Values estimated by a neural network for possibly hypothetical materials (not calculations).

Crystal	Symmetry	Case	Functional	Remark	Result
Cu(100)–α-In$_{2}$Se$_{3}$ monolayer (tetrahedral In down) interface	-	-	ML-r2SCAN+rVV10 with HSE06 band edges	this method failed a lab check	Schottky barrier height for electrons 0.21 eV
PdRh$_{3}$La$_{2}$As$_{4}$	P$\bar{4}$m2, no. 115	-	ML-r2SCAN meta-GGA	-	formation enthalpy -1.04 eV atom⁻¹
SnScSbS$_{5}$	P2$_{1}$/m, no. 11	-	ML-r2SCAN+rVV10	-	shear modulus G 19.5 GPa
magnesium chloride	P6$_{3}$/mmc, no. 194	-	ML-HSE06 hybrid DFT	-	predicted band gap E$_{g}$ 6.72 eV
ZrLiAgSe$_{3}$	Cmcm, no. 63	-	ML-r2SCAN meta-GGA	without LO-TO splitting	highest-frequency Γ mode without LO–TO splitting 295 cm^-1
crystalline MoNiN2 on amorphous HfO2 with 4.5 O/nm² between them	-	-	ML-r2SCAN meta-GGA	a learned potential made the glass; this method failed a lab check	effective metal work function 5.22 eV
Sr$_{0.5}$Pb$_{0.5}$Hf$_{0.5}$Sn$_{0.5}$O$_{3}$/K$_{x}$Ag$_{1-x}$TaO$_{3}$ (x = 0.5) heterojunction on YInO$_{3}$(001)	-	-	an ML model of a dielectric-dependent hybrid with spin–orbit coupling	this method failed a lab check	CBO (K$_{0.5}$Ag$_{0.5}$TaO$_{3}$ relative to Sr$_{0.5}$Pb$_{0.5}$Hf$_{0.5}$Sn$_{0.5}$O$_{3}$) -1.17 eV
AgMg$_{4}$Sr$_{5}$	P4/mmm, no. 123	-	ML-r2SCAN meta-GGA	-	ω$_{p}$ 4.28 eV
In$_{4}$Te$_{3}$(010) with a MgB$_{7}$(010) overlayer	-	-	ML-r2SCAN+rVV10 with HSE06 band edges	-	VBO (MgB$_{7}$ relative to In$_{4}$Te$_{3}$) -0.86 eV
In$_{2}$Ca$_{6}$SiGe$_{3}$S$_{17}$	P2$_{1}$, no. 4	-	ML-HSE06 hybrid DFT	-	ε$_{∞}$ 5.15
non-crystalline Zr$_{15}$Si$_{45}$Te$_{5}$Se$_{35}$	-	-	ML-r2SCAN with HSE06's shift	a learned potential made the glass; this method failed a lab check	predicted E$_{g}$ (Tauc) 1.55 eV
non-crystalline (Y$_{2}$O$_{3}$)$_{0.68}$(Nb$_{2}$O$_{5}$)$_{0.32}$	-	-	ML-r2SCAN+rVV10	a learned potential made the glass	formation energy per atom -3.56 eV atom⁻¹
Zn$_{7}$Au$_{2}$Ag$_{2}$	Imm2, no. 44	(100) slab	ML-r2SCAN meta-GGA	-	surface formation energy 0.94 J m-2
As2O5	P41212	Ge on As's site	ML-HSE06 hybrid DFT	further charges may be stable	acceptor level (0/−) above E$_{v}$ 0.99 eV
LaScO3/LaYO3 on PbHf0.5Ge0.5O3(001)	-	-	an ML model of a dielectric-dependent hybrid with spin–orbit coupling	this method failed a lab check	VBO (LaScO$_{3}$ relative to LaYO$_{3}$) 0.04 eV
BiAsSe	Cmcm, no. 63	neutral V$_{Bi}$, Bi-rich chemical potentials	ML-r2SCAN+rVV10	-	defect formation enthalpy ΔH$_{f}$ 0.90 eV